- La7Fe3SbIO10 (space group P1), Fe on La's site: ML-HSE (remark: further charges may be stable) transition level above valence band (0/-1) 0.43 eV
- rhombohedral ordered In₀.₂₅Al₁.₇₅O₃ (space group R-3, #148), O-site N (N_O): ML-HSE (remark: further charges may be stable) transition level above valence band (0/-1) 2.59 eV
- Mo2Se3S (space group P3m1), V on Mo's site: ML-r2SCAN+rVV10 with HSE06 band edges (remark: further charges may be stable) transition level above valence band (0/-1) 0.10 eV
- rhombohedral BaLaSbTe (space group R3m, #160), Ba-site K (K_Ba): ML-r2SCAN+rVV10 with HSE06 band edges (remark: further charges may be stable) transition level above valence band (0/-1) 0.01 eV
- Ga8SbAs7 (space group F-43m), Cr on Ga's site: ML-r2SCAN with HSE06 band edges (remark: further charges may be stable) transition level above valence band (0/-1) 0.69 eV
- monoclinic SrP₃ (space group C2/m, #12), P-site Ti (Ti_P): ML-DD-RSH-CAM (remark: further charges may be stable) transition level above valence band (0/-1) 0.72 eV
- tetragonal BeZnSi₂As₄ (space group I-4, #82), As-site O (O_As): ML-r2SCAN with HSE06 band edges (remark: further charges may be stable) transition level above valence band (0/-1) 0.83 eV
- tetragonal CaAl₂Se₄ (space group P4/nbm, #125), Se-site Sb (Sb_Se): ML-r2SCAN+rVV10 with HSE06 band edges (remark: further charges may be stable) transition level above valence band (0/-1) 1.75 eV
- orthorhombic ZnBeTe₂ (space group Pmn2₁, #31), Te-site N (N_Te): ML-r2SCAN+rVV10 with HSE06 band edges (remark: further charges may be stable) transition level above valence band (0/-1) 0.02 eV
- tetragonal Zn₂SnSe₄ (space group I-4, #82), Sn-site Cr (Cr_Sn): ML-r2SCAN+rVV10 with HSE06 band edges (remark: further charges may be stable) transition level above valence band (0/-1) 1.14 eV
- CaYAgSe₃ (space group P2₁/m, monoclinic), Ag-site Dy: ML-r2SCAN with HSE06 band edges (remark: further charges may be stable; 4f levels left out) transition level above valence band (0/-1) 1.75 eV
- ZnFe2GeN4 (space group I212121), C on N's site: ML-r2SCAN with HSE06 band edges (remark: further charges may be stable) transition level above valence band (0/-1) 1.16 eV
- tetragonal K₂NaNbSe₄ (space group I-42m, #121), missing Se atom (v_Se): ML-HSE (remark: further charges may be stable) transition level above valence band (0/-1) 2.64 eV
- triclinic Mg₂B₂O₅, Mg-site Li (Li_Mg): ML-r2SCAN with HSE06 band edges (remark: further charges may be stable) transition level above valence band (0/-1) 1.87 eV
- CaSnSiO5 (space group C2/c), O vacancy: ML-DD-RSH-CAM (remark: further charges may be stable) transition level above valence band (0/-1) 6.52 eV
- RhYO2 (space group R-3m), Rh on Y's site: ML-r2SCAN with HSE06 band edges (remark: further charges may be stable) transition level above valence band (0/-1) 0.62 eV
- monoclinic SrAl₂O₄ (space group P2₁/c, #14), Al on the Sr site (Al_Sr): ML-r2SCAN with HSE06 band edges (remark: further charges may be stable) transition level above valence band (0/-1) 5.17 eV
- tetragonal Zn₂GeSe₄ (space group I-4, #82), Se on the Zn site (Se_Zn): ML-DD-RSH-CAM (remark: further charges may be stable) transition level above valence band (0/-1) 1.80 eV
- SrCr2S4 (space group P21/m), Li on Sr's site: ML-r2SCAN+rVV10 with HSE06 band edges (remark: further charges may be stable) transition level above valence band (0/-1) 0.28 eV
- triclinic Ge₇Si₂₅ (space group P1, #1), Ge-site Se (Se_Ge): ML-r2SCAN with HSE06 band edges (remark: further charges may be stable) transition level above valence band (0/-1) 1.27 eV
- GdMgPO (space group R-3m), Mg vacancy: ML-HSE (remark: further charges may be stable) transition level above valence band (0/-1) 0.23 eV
- monoclinic HfO₂ (space group P2₁/c, #14), Hf-site Ta (Ta_Hf): ML-r²SCAN (remark: further charges may be stable) transition level above valence band (0/-1) 4.96 eV
- tetragonal Ca₂GaTaO₆ (space group I4/m, #87), Ta on the Ga site (Ta_Ga): ML-DD-RSH-CAM (remark: further charges may be stable) transition level above valence band (0/-1) 6.10 eV
- monoclinic Ba₃In₂P₄ (space group C2/c, #15), Ba-site K (K_Ba): ML-HSE (remark: further charges may be stable) transition level above valence band (0/-1) 0.01 eV
- monoclinic Ga₂TeS₂ (space group Cc, #9), Ga-site Mg (Mg_Ga): ML-DD-RSH-CAM (remark: further charges may be stable) transition level above valence band (0/-1) 0.52 eV
- monoclinic RbBSe₃ (space group P2₁/c, #14), Se-site Sb (Sb_Se): ML-r2SCAN+rVV10 with HSE06 band edges (remark: further charges may be stable) transition level above valence band (0/-1) 0.95 eV
- tetragonal BaPt₂S₃ (space group P4₁2₁2, #92), Ba-site Hf (Hf_Ba): ML-r2SCAN with HSE06 band edges (remark: further charges may be stable) transition level above valence band (0/-1) 2.01 eV
- SnB4O7 (space group Pmn21), Sb on Sn's site: ML-r2SCAN with HSE06 band edges (remark: further charges may be stable) transition level above valence band (0/-1) 4.00 eV
- triclinic Ag₁₀Si₄O₁₃ (space group P-1, #2), Si-site As (As_Si): ML-r2SCAN with HSE06 band edges (remark: further charges may be stable) transition level above valence band (0/-1) 1.57 eV
- ScSiPbWN5 (space group Pna21), interstitial Si: ML-HSE (remark: further charges may be stable) transition level above valence band (0/-1) 2.57 eV
- hexagonal Si₈C₈H₃ (space group P6₃, #173), missing C atom (v_C): ML-HSE (remark: further charges may be stable) transition level above valence band (0/-1) 2.88 eV